Machine-learning estimates (not first-principles results).

CuGeSe3 [#12] / ML-r2SCAN+rVV10 / plasma frequency 2.36 eV
YCrO3 [#62], (100) facet / ML-DFT-r2SCAN / ionization energy 4.98 eV